Machine-learning estimates, not calculations

ML-r2SCAN+rVV10 run on trigonal GeO₂ (011̄1) covered by YZn (110) (remark: this method failed a lab check: work of separation) finished: work of separation = 3.46 J/m²
ML-r2SCAN+rVV10 run on CuInO₂ (011̄2) covered by Ag₃Sn (100) (remark: this method failed a lab check: work of separation) finished: work of separation = 0.96 J/m²
ML-r2SCAN+rVV10 run on BaZrO₃ (100) covered by Sr₃BiN (110) finished: work of separation = 1.61 J/m²
ML-r2SCAN+rVV10 run on P42/mnm Ti2N(111) on R-3c Ni3C(10-14) finished: work of separation = 4.47 J/m²